Estimates, from a fitted model

For each compound: ML-estimated photoelectric threshold [electron volts]; ML-estimated Debye temperature [K]
CH6NSnF3 [Pc]: 7.47 248
Hf1.55Ti0.45O4: 7.97 472
CoSbS3: 5.70 265
Cu1.9Li0.1SnS3 [Cc]: 5.52 283
In₀.₂₄Ga₀.₇₆As: 5.34 309
Ca₄NaC₃I₃N₆: 6.03 259
YbGa3Sb3As: 4.71 232
Ag3BiS3: 5.38 134
K5Mg4Sn5H4S17N: 6.16 227
Si₃Au [P2₁/c, #14]: 5.07 336
Ba0.18Ca2.82N7P3: 4.86 632
Ga₂Cu₂B₁₂Se₅: 5.39 441
PdAgF₃: 6.63 216
ZrZnCl6: 8.78 196
Zn₀.₉₃Sn₁.₀₇N₂: 5.94 447
copper metastannate (CuSnO₃): 7.27 393
Tl₃Sb₂I₉: 5.97 106
K₂CsAs: 1.82 157
Te₈O₂₃: 10.13 534
BaZnSF: 4.88 285
Te₀.₉₈Se₀.₀₂Cl₂: 6.58 145
Ag₂O₀.₉₉Se₀.₀₁: 5.86 133
CuCSO: 6.23 249
K₃Sb₂Br₉: 6.30 141